At the ML-r2SCAN + spin-orbit coupling level, N12H22I2 (space group #15) shows a spin splitting of the conduction band of 0 meV.
At the ML-r2SCAN + spin-orbit coupling level, AgAuBr2Cl2 (space group #15) shows a spin splitting of the conduction band of 0 meV.
According to ML-r2SCAN + spin-orbit coupling, Na3Y4Au3Se6O32 (space group #14) has a spin splitting of the conduction band of 0 meV.
According to ML-r2SCAN + spin-orbit coupling, Na2SrGeF6 (space group #12) has a spin splitting of the conduction band of 0 meV.
According to ML-r2SCAN + spin-orbit coupling, Th3Cd3AsP2N3 (space group #1) has a spin splitting of the conduction band of 0 meV.
According to ML-r2SCAN + spin-orbit coupling, KNaAl2O(VO4)2 (space group #62) has a spin splitting of the conduction band of 0 meV.
At the ML-r2SCAN + spin-orbit coupling level, Mg2ZnO3 (space group #164) shows a spin splitting of the conduction band of 0 meV.
At the ML-r2SCAN + spin-orbit coupling level, Si13H13ClN2OS (space group #2) shows a spin splitting of the conduction band of 0 meV.
At the ML-r2SCAN + spin-orbit coupling level, CsLiEuS2 (space group C2/m) shows a spin splitting of the conduction band of 0 meV.
At the ML-r2SCAN + spin-orbit coupling level, BiMgSiF9 (space group #161) shows a spin splitting of the conduction band of 87 meV.
At the ML-r2SCAN + spin-orbit coupling level, Sr21Cd3O16F16 (space group C2/m) shows a spin splitting of the conduction band of 0 meV.
According to ML-r2SCAN + spin-orbit coupling, SrCa3Te2Br4 (space group #55) has a spin splitting of the conduction band of 0 meV.
At the ML-r2SCAN + spin-orbit coupling level, YAlI2Br4 (space group #2) shows a spin splitting of the conduction band of 0 meV.
At the ML-r2SCAN + spin-orbit coupling level, SrCeBr6 (space group #15) shows a spin splitting of the conduction band of 0 meV.
At the ML-r2SCAN + spin-orbit coupling level, MgGaAlS4 (space group #82) shows a spin splitting of the conduction band of 0 meV.
At the ML-r2SCAN + spin-orbit coupling level, AgBS2 (space group #122) shows a spin splitting of the conduction band of 0 meV.
According to ML-r2SCAN + spin-orbit coupling, CaBiGa3O7 (space group #35) has a spin splitting of the conduction band of 60 meV.
At the ML-r2SCAN + spin-orbit coupling level, strontium triarsenide (space group #14) shows a spin splitting of the conduction band of 0 meV.
At the ML-r2SCAN + spin-orbit coupling level, LaBe3H9 (space group #1) shows a spin splitting of the conduction band of 2 meV.
At the ML-r2SCAN + spin-orbit coupling level, Li2Y2S5 (space group #15) shows a spin splitting of the conduction band of 0 meV.
According to ML-r2SCAN + spin-orbit coupling, K2Ce2MgTe6 (space group #187) has a spin splitting of the conduction band of 0 meV.
According to ML-r2SCAN + spin-orbit coupling, GdBiF6 (space group Amm2) has a spin splitting of the conduction band of 95 meV.
According to ML-r2SCAN + spin-orbit coupling, Nb3TeICl6 (space group #156) has a spin splitting of the conduction band of 0 meV.
At the ML-r2SCAN + spin-orbit coupling level, Sr2ZnS3 (space group #43) shows a spin splitting of the conduction band of 0 meV.
At the ML-r2SCAN + spin-orbit coupling level, C13H12Au2N4OPb (space group P-1) shows a spin splitting of the conduction band of 0 meV.
According to ML-r2SCAN + spin-orbit coupling, K3NaSn2I2Br10 (space group #5) has a spin splitting of the conduction band of 0 meV.
According to ML-r2SCAN + spin-orbit coupling, FeHIBr (space group #160) has a spin splitting of the conduction band of 16 meV.
At the ML-r2SCAN + spin-orbit coupling level, Sr2TiGe2O8 (space group #100) shows a spin splitting of the conduction band of 0 meV.
At the ML-r2SCAN + spin-orbit coupling level, SrCaBi4O8 (space group #227) shows a spin splitting of the conduction band of 0 meV.
According to ML-r2SCAN + spin-orbit coupling, NaLu2Sb3O11 (space group P1) has a spin splitting of the conduction band of 0 meV.
According to ML-r2SCAN + spin-orbit coupling, FrHgPbF5 (space group #71) has a spin splitting of the conduction band of 0 meV.
At the ML-r2SCAN + spin-orbit coupling level, Y4Si2O7N2 (space group #14) shows a spin splitting of the conduction band of 0 meV.